These calculated values have been blurred a little, so none is exact.

The approximate r2SCAN prediction for the upper bound on the migration barrier (in all three dimensions) of vacancy-mediated aluminum diffusion on the hafnium sublattice in monoclinic HfO2 (q = -5) (remark: The guest and the vacancy have formal charges of one sign, so they may repel, and be kept together only by the definition) is about 3.5 eV.
System: MoSeTe on WS2; functional: approximate r2SCAN+rVV10 with HSE06 band edges; electron barrier from the lower sheet into the upper: 0.43 eV.
Within approximate r2SCAN, the segregation energy (from the interior of GaAs) for the fluorine interstitial at the interface between Al0.25Ga0.75As and the GaAs(001) substrate (2D concentration of 0.78×10¹⁴ atoms per cm²) comes to -0.52 eV.
The segregation energy from the bulk that approximate HSE06 (VASP, unrelaxed, k points: 2) assigns to the B dopant occupying Si site 1 in plane 1 of an amorphous Co0.50Si0.50 contact to Si (3 Co and 2 Si nearest neighbors, sample 1) is about -0.79 eV.
Within approximate HSE06, the metastable transition level below conduction band (+1/0) for a defect pair of lanthanum-site aluminum and oxygen-site nitrogen in A-La2O3 comes to about 2.82 eV.
Using approximate r2SCAN+rVV10 with HSE06 band edges, we find that the valence offset (film less substrate) for CdSe(110) [F-43m] on MgO(100) [Fm-3m] is about 0.89 eV.
The short answer is that the approximate HSE06 binding energy (positive if they attract) (between neutral defects) for C on B's site next to O on N's site in h-BN (P63/mmc) is about 1.60 eV.
When a defect pair of indium-site gallium and a native oxygen interstitial in bixbyite In2O3 is treated with approximate HSE06, the binding energy (positive if they attract) (Ga_In(0) + O_i(+1) → Ga_In–O_i(+1)) is about 0.5 eV.
The approximate PBE0 result for the transition level above valence band (+2/0) of a native oxygen interstitial in HfZrO4 (Pc, #7, ordered alloy phase) (remark: the host may rearrange around O_i(+2)) is 1.7 eV.
For a defect pair of hafnium-site tungsten and hafnium-site zirconium in baddeleyite-type HfO2, we find the approximate HSE06 binding energy (positive if they attract) (W_Hf(+1) + Zr_Hf(0) → W_Hf–Zr_Hf(+1)) to be 0.0 eV.
